orthorhombic Ba2Sr2BeO5 (Cmcm) was studied in ML-r2SCAN, quasi-harmonic to first order, where its mean linear thermal expansion at 300 K by r2SCAN equals 14.1 10⁻⁶/K. Within ML-r2SCAN, quasi-harmonic to first order, NiZn2CdO4 (I-42m) is found to have a mean linear thermal expansion at 300 K by r2SCAN of 3.7 10⁻⁶/K. orthorhombic CuSn2SbPd16 (Immm) was studied in ML-r²SCAN, where its mean linear thermal expansion at 300 K equals 13.3 ppm/K. Within ML-r2SCAN+rVV10, quasi-harmonic to first order, tetragonal CdAl2GeAs4 (I-42m) is found to have a mean linear thermal expansion at 300 K by r2SCAN of 5.2 10⁻⁶/K. Within ML-r²SCAN, monoclinic BaSrTi4Se10 (P2_1) is found to have a mean linear thermal expansion at 300 K of 16.0 ppm/K. cubic Ta4Fe2C (Fd-3m) was studied in ML-r2SCAN, quasi-harmonic to first order, where its mean linear thermal expansion at 300 K by r2SCAN equals 5.9 10⁻⁶/K. tetragonal NiIr (P4/mmm) was studied in ML-r2SCAN, quasi-harmonic to first order, where its mean linear thermal expansion at 300 K by r2SCAN equals 9.0 10⁻⁶/K. Within ML-r2SCAN+rVV10, Zr8Bi8Te7 (Cmmm) is found to have a mean linear thermal expansion at 300 K of 11.2 ppm/K. Within ML-r²SCAN, cubic Hf6Ga6N (Fd-3m) is found to have a mean linear thermal expansion at 300 K of 9.7 ppm/K. Within ML-r2SCAN, quasi-harmonic to first order, tetragonal diiron silicide (I4/mcm) is found to have a mean linear thermal expansion at 300 K by r2SCAN of 11.5 10⁻⁶/K. Within ML-r²SCAN, Os2AlSi2 (C2/m) is found to have a mean linear thermal expansion at 300 K of 6.2 ppm/K. Within ML-r2SCAN, quasi-harmonic to first order, LiZn3 (Pnma) is found to have a mean linear thermal expansion at 300 K by r2SCAN of 28.7 10⁻⁶/K.